Machine-learning estimates for materials that may not exist

Within ML-r2SCAN meta-GGA, MgPdPtAl (space group F-43m) is found to have an α_V/3 at room temperature of 14.1 ×10⁻⁶ K⁻¹.
Within ML-r²SCAN+rVV10, a neutral vacant S site (Va_S) in NbS3 (niobium trisulfide) (space group C2/m) (S-rich) is found to have a defect formation energy of 0.86 eV.